# ML estimates for possibly hypothetical materials (not simulated directly)

Crystal  Symmetry  System  Method  Remark  Result
LaxY1−xLuO3 (x = 0.5)/BaxPb1−xZrO3 (x = 0.5) heterostructure on a (001) BiInO3 substrate  -  -  an ML model of a dielectric-dependent hybrid+SOC  this method failed a lab check  CBO (Ba0.5Pb0.5ZrO3 − La0.5Y0.5LuO3) -2.22 eV
AgNbO3/KTaxNb1−xO3 (x = 0.5) heterostructure on a (001) LSAT substrate  -  -  an ML model of a dielectric-dependent hybrid+SOC  this method failed a lab check  CBO (KTa0.5Nb0.5O3 − AgNbO3) 0.26 eV
Ba3Er2O6  #64  -  ML-r2SCAN  -  clamped-ion permittivity ε_∞ computed with the r2SCAN functional 3.90
Cs4Hg6Po3S3Te6  #2  -  ML-r²SCAN+rVV10  -  electron effective mass 0.33 m_0
Ta3OF11  Pc  -  ML-r²SCAN+U+rVV10  -  formation energy from the elements -3.41 eV/atom
CsORbSSeSi  #12  -  ML-r²SCAN+rVV10  -  compression modulus 18.0 GPa
1L-GeSe contacted by NiSi2 (111)  -  -  ML-r²SCAN+rVV10  -  unrelaxed interfacial cleavage energy 1.09 J/m^2
Co3Mn3Se9Si6Te8  #191  -  ML-r²SCAN+rVV10  -  modulus of elasticity in shear 19.0 GPa
Ag2SeO4  Fddd  (100) surface  ML-r2SCAN  -  ionization energy 6.39 eV
Mg2O7V3  #2  -  ML-r2SCAN  -  estimated band gap E_g 0.22 eV
AgGeOs  #46  -  ML-r2SCAN  -  Drude plasma energy ħΩ_p 3.25 eV
(331) AlLi2Si surface  #216  -  ML-r2SCAN  -  surface energy 0.70 J/m^2
LiScSeS  P-1  -  ML-r2SCAN  -  electron effective mass 0.73 m_0
BeN4Si2Zn  #15  -  ML-r2SCAN  -  static dielectric constant ε_0 9.4
In0.4375Ga0.5625As0.5P0.5/In0.5Al0.375Ga0.125As on GaAs(001)  -  -  ML-HSE06+SOC  this method failed a lab check  VBO (In0.4375Ga0.5625As0.5P0.5 − In0.5Al0.375Ga0.125As) -0.11 eV
(010) BiCS surface  #14  -  ML-r2SCAN  -  ionization energy 5.03 eV